ML-r²SCAN gives FeO(OH) (R3m) an electronic permittivity of 4.9.
ML-r²SCAN gives a (21-30)-oriented surface of Sn6TiS8 (P6_3mc) a surface energy of 0.2 J/m2.
ML-r2SCAN+rVV10 gives a (101)-oriented surface of KCdBr3 (Pnma) (from the bulk band edges) an ionization potential of 7.0 eV.
ML-r²SCAN gives a-(B2O3)0.351(SiO2)0.581(CaO)0.068 (remark: a learned potential made the glass) a static dielectric constant of 4.0.
ML-r²SCAN gives La2AgBiTe5 (Pnma) (remark: without LO-TO splitting) a highest zone-center phonon of 161 cm-1.
ML-r2SCAN+rVV10 gives Po3Sb4Te2S (R-3m) a shear modulus of 19 GPa.
ML-r2SCAN+rVV10 predicts that the (001) surface of Ba7MoBi2O2 (I4/mmm) has a surface energy of 0.4 J/m2.
ML-DD-RSH-CAM with spin-orbit coupling predicts that SrSn4O9 (P2/c) has a predicted band gap of 5.2 eV.
ML-HSE06 predicts that MoAsO4 (Pna21) has a predicted band gap of 1.2 eV.
ML-r2SCAN+rVV10 gives C17H10ClN3O2 (P-1) a bulk modulus of 14 GPa.
ML-r2SCAN+rVV10 with HSE06 band edges gives a film of cubic TiN (100) on trigonal La2O2Se (0001) (remark: this method failed a lab check) an electron barrier of 0.7 eV.
ML-r²SCAN predicts that a Cr3Pt gate electrode on a-Al2O3, with 2 O/nm² at the interface (remark: a learned potential made the glass) has a unrelaxed work of separation of 2.1 J/m².
ML-HSE06 + spin-orbit coupling gives Al0.875In0.125Sb/AlSb0.625P0.375, coherently strained to (001)-oriented In0.25Al0.75As (remark: this method failed a lab check) a hole barrier from the first layer into the second of 0.5 eV.
ML-r²SCAN gives a (101)-oriented surface of SrCa2AsN (P4/mmm) a surface energy of 0.9 J/m2.
ML-r²SCAN gives Zn4MnS5 (Cm) (at 300 K) an isotopically pure lattice thermal conductivity of 23 W/(m K).
ML-r²SCAN gives Ra3Ba13O16 (Im-3m) a hole mass of 1.0 m_e.
ML-r2SCAN+rVV10 gives Sc2S5O13 (P3m1) a shear modulus of 18 GPa.
ML-r²SCAN gives Ta2Fe3Ga (R-3m) a predicted band gap of 0.0 eV.
ML-r2SCAN+rVV10 gives a-(BaO)0.31(GeO2)0.28(WO3)0.21(ZrO2)0.2 (remark: a learned potential made the glass) a Young's modulus of 52 GPa.
ML-r2SCAN+rVV10 with HSE06 band edges predicts that the NiTe2/ML WSi2N4 contact (remark: this method failed a lab check) has an electron barrier of 1.6 eV.
ML-r²SCAN gives a neutral O vacancy in RbBiO2 (P1) (O-rich) a formation energy of 3.0 eV.
ML-r²SCAN gives MoNiP8 (Pmm2) a resistivity at 300 K of 52 μΩ cm.
ML-r2SCAN+rVV10 with HSE06 band edges predicts that LaPO4 (010) (monazite type) with an Al (111) overlayer has an electron barrier of 2.8 eV.
ML-r2SCAN+rVV10 gives fcc Pt (111) on a tetragonal Y2Ge2O7 (001) substrate (remark: this method failed a lab check) a work of separation of 1.1 J/m².